Rough figures, taken from calculations and perturbed at random

1. rutile SnO2, single Al atom replacing Sn paired with the Sb-on-Sn substitution at nearest-neighbour distance: approximate HSE06 binding energy (positive if they attract) (between neutral defects) 2.76 eV
2. alpha-Al2O3 (R-3c), Ti occupying one Al site directly beside substitutional Ga on the Al site: approximate HSE06 binding energy of the neutral pair 0.48 eV
3. β-Si3N4, P_Si-Si_N complex: approximate HSE06 (remark: P_Si–Si_N(0) can rearrange into a lower defect; P_Si–Si_N can rearrange into a lower defect) neutral binding energy 4.61 eV
4. wurtzite ZnO (P63mc), substitutional N on the O site and the Ag-on-Zn substitution side by side: approximate HSE06 binding energy (positive if they attract) (Ag_Zn(0) + N_O(+2) → Ag_Zn–N_O(+2)) 2.05 eV
5. monoclinic ZrO2 (P21/c), substitutional Si on the Zr site and one Sc atom in place of a host Zr atom side by side: approximate HSE06 (remark: some electrons of Sc_Zr–Si_Zr(-2) may be the host's own) binding energy (positive if they attract) (Sc_Zr(-1) + Si_Zr(-1) → Sc_Zr–Si_Zr(-2)) 0.5 eV
6. cuprite Cu2O, first-neighbour pair formed by N occupying one O site and an empty O lattice site: approximate HSE06 binding energy in the neutral charge state 0.02 eV
7. wurtzite GaN, substitutional Al on the Ga site adjacent to the Fe_Ga substitutional defect: approximate HSE06 binding energy at E_F = the valence band's top -0.02 eV
8. 3C-SiC, empty C lattice site and a single C vacancy side by side: approximate HSE06 binding energy (positive if they attract) (v_C(+1) + v_C(+1) → v_C–v_C(+2)) 0.74 eV
9. hexagonal La2O3 (P-3m1), complex of a silicon atom occupying a lanthanum site and substitutional silicon on the lanthanum sublattice: approximate HSE06 complex binding energy for total charge +2 0.06 eV
10. zinc-blende GaP, substitutional S on the P site paired with an interstitial H atom at nearest-neighbour distance: approximate HSE06 reaction energy gain for S_P(+1) + H_i(-1) → S_P–H_i(0) 0.44 eV
11. alpha-quartz SiO2 (P3221), 1NN complex of an extra Li atom between lattice sites with Mg occupying one Si site: approximate HSE06 (remark: the host may rearrange around Li_i(-1)) complex binding energy with E_F at the conduction band's bottom 0.42 eV
12. baddeleyite-type HfO2, Ba in place of one Hf atom paired with La on the Hf site: approximate HSE06 binding energy (attraction positive) for Ba_Hf(-2) + La_Hf(-1) → Ba_Hf–La_Hf(-3) 0.15 eV
13. sinoite (Si2N2O), C_N-O_N pair: approximate HSE06 (remark: some electrons of O_N(-3) may be the host's own) binding energy (Fermi level at the conduction band's bottom) -1.75 eV
14. cubic diamond (C), N on C's site next to Sn on C's site: approximate HSE06 binding energy (positive if they attract) (N_C(-1) + Sn_C(0) → N_C–Sn_C(-1)) 2.57 eV
15. bixbyite In2O3, Ga_In-H_i pair: approximate HSE06 binding energy, neutral complex from neutral partners 0.33 eV
16. germanium, complex of aluminum at a germanium site and a Li_i interstitial: approximate HSE06 binding energy, neutral complex from neutral partners 0.86 eV
17. Hf0.5Zr0.5O2 in hafnia's polar orthorhombic form, with Hf and Zr in alternate (001) planes, Mg_Hf-Ta_Hf complex: approximate HSE06 (remark: some electrons of Mg_Hf–Ta_Hf(-5) may be the host's own; Mg_Hf–Ta_Hf(-5) may not be converged; some electrons of Ta_Hf(-3) may be the host's own) pair binding energy (Mg_Hf(-2) + Ta_Hf(-3) → Mg_Hf–Ta_Hf(-5)) -0.95 eV
18. zinc-blende GaAs (F-43m), C occupying one As site and Zn on the Ga sublattice side by side: approximate HSE06 binding energy (positive if they attract) (between neutral defects) -0.96 eV
19. tungstenite (WS2) (P63/mmc), Nb_W-V_W complex: approximate HSE06 Fermi-level-dependent binding energy at mid-gap -0.19 eV
20. α-SnO (P4/nmm), K on Sn's site next to interstitial H: approximate HSE06 pair binding energy (K_Sn(-1) + H_i(+1) → K_Sn–H_i(0)) 0.21 eV
21. hexagonal GeO2, nearest-neighbour pair of Si at a site normally held by Ge and the Ge vacancy: approximate HSE06 (remark: Si_Ge–v_Ge(-4) may not be converged; Si_Ge–v_Ge can rearrange into a lower defect; v_Ge(-4) may not be converged; v_Ge can rearrange into a lower defect) binding energy associated with Si_Ge(0) + v_Ge(-4) → Si_Ge–v_Ge(-4) -0.41 eV
22. zinc-blende SiGe (F-43m), B on the Ge site paired with P in place of one Ge atom, an ordered alloy: approximate HSE06 complex binding energy, B_Ge(-1) + P_Ge(+1) → B_Ge–P_Ge(0) -0.16 eV
23. InGaZnO4 (P2/m), H_i defect next to the O_i defect, an ordered alloy: approximate HSE06 fixed-charge binding energy for H_i(+1) + O_i(+1) → H_i–O_i(+2) 0.22 eV
24. C-type Y2O3, nitrogen replacing an oxygen atom paired with silicon at an yttrium site: approximate HSE06 binding energy (positive if they attract) (between neutral defects) 3.62 eV
25. wurtzite AlN (P63mc), 1NN complex of the N monovacancy with the S-on-N substitution: approximate HSE06 (remark: S_N–v_N(+4) may not be converged) stabilization energy of the pair in S_N(+1) + v_N(+3) → S_N–v_N(+4) -1.21 eV
26. CuAu-I ordered InGaAs2 (P-4m2), Be-on-Ga substitution directly beside the Sn_In substitutional defect, an ordered alloy: approximate HSE06 (remark: Be_Ga–Sn_In(0) can rearrange into a lower defect) binding energy of the complex formed via Be_Ga(-1) + Sn_In(+1) → Be_Ga–Sn_In(0) -0.06 eV
27. 2H-MoS2 (P63/mmc), O_S substitutional defect immediately neighbouring O on the S sublattice: approximate HSE06 binding energy of the pair in charge state 0 0.29 eV
28. β-Ga2O3 (C2/m), C on O's site next to interstitial Li: approximate HSE06 binding energy (positive if they attract) (between neutral defects) 0.38 eV
29. diamond cubic Si (Fd-3m), complex of the C_Si substitutional defect and a single Cu interstitial at nearest-neighbour separation: approximate HSE06 complex binding energy, C_Si(0) + Cu_i(+1) → C_Si–Cu_i(+1) -0.28 eV
30. rhombohedral LaAlO3 (R-3c), Ca on La's site next to Sr on La's site: approximate HSE06 energy lowering upon pairing, Ca_La(0) + Sr_La(-1) → Ca_La–Sr_La(-1) -0.13 eV
31. cubic BN, O_N-V_N complex: approximate HSE06 (remark: O_N–v_N can rearrange into a lower defect; v_N can rearrange into a lower defect) binding energy in the neutral charge state 3.2 eV
32. zinc-blende ZnTe, P occupying one Te site in the first coordination shell of P at a site normally held by Te: approximate HSE06 fixed-charge binding energy for P_Te(-1) + P_Te(-1) + 2 h⁺ → P_Te–P_Te(0) 0.16 eV